compound & symmetry & theory & remark & highest zone-center phonon frequency [cm⁻¹] \\
\hline
trigonal CaMg$_{2}$S$_{3}$ & P-3m1 & ML-DFT (r2SCAN) & without LO-TO splitting & 360 \\
orthorhombic N$_{6}$Sc$_{2}$Zr$_{3}$ & Pmm2 & ML-DFT (r2SCAN) & without LO-TO splitting & 701 \\
orthorhombic Cu$_{2}$O$_{5}$Y$_{2}$ & Pmc2$_{1}$ & ML-r2SCAN+U & without LO-TO splitting & 642 \\
Tl3InSb2S2Se4 & P-3m1 & ML-DFT (r2SCAN) & without LO-TO splitting & 249 \\